Estimated by a model fitted to DFT

According to surrogate HSE06, the first-neighbour pair formed by a single Cu interstitial and an interstitial Cu atom in monoclinic HfO2 (space group P21/c) (remark: shallow levels aren't counted) has a charge transition level (0/-2) below the conduction band minimum of 0.56 eV.

According to ML-HSE06, Sc on Ga's site next to Ta on Ga's site in wurtzite GaN (space group P63mc) (remark: shallow levels aren't counted) has a +2/+1 thermodynamic level below the CBM of 0.76 eV.

At the ML-HSE06 level, C on Zr's site next to Sn on Zr's site in monoclinic ZrO2 (space group P21/c) (remark: shallow levels aren't counted) shows a CBM-referenced depth of ε(+3/+2) of 4.83 eV.

According to ML-HSE06, a Be interstitial paired with interstitial H in 2H-WSe2 (remark: shallow levels aren't counted) has a transition level below conduction band (+3/+1) of 1.28 eV.

At the surrogate HSE06 level, Mg on C's site next to interstitial Li in diamond (remark: shallow levels aren't counted) shows a 0/-1 level below the conduction band minimum of 3.19 eV.

According to ML-HSE06, P substituting for Si paired with the Zn-on-Si substitution at nearest-neighbour distance in alpha-quartz SiO2 (remark: shallow levels aren't counted) has a CBM-referenced depth of ε(0/-1) of 5.87 eV.

At the ML-HSE06 level, Na occupying one Sn site immediately neighbouring Re substituting for Sn in litharge-type SnO (remark: shallow levels aren't counted) shows a transition level below conduction band (+1/0) of 0.02 eV.

At the ML-HSE06 level, Hf on In's site next to W on In's site in zinc-blende InP (remark: shallow levels aren't counted) shows a transition level below conduction band (+2/+1) of 0.35 eV.

According to surrogate HSE06, the Be_Al-K_i complex in wurtzite AlN (remark: shallow levels aren't counted) has a CBM-referenced depth of ε(+1/0) of 5.14 eV.

At the estimated HSE06 level, C replacing an As atom paired with Na in place of one Ga atom in zinc-blende GaAs (remark: shallow levels aren't counted) shows a transition level below conduction band (-1/-2) of 0.91 eV.

According to surrogate HSE06, the nearest-neighbour configuration of Te at a site normally held by O and the Fe_i defect in cuprite Cu2O (remark: shallow levels aren't counted) has an energy of the +2/+1 transition below the conduction band bottom of 1.46 eV.

At the ML-HSE06 level, the Ag_Hf-C_i complex in hafnon (HfSiO4) (remark: shallow levels aren't counted) shows a distance of the -3/-5 level below the conduction band of 1.39 eV.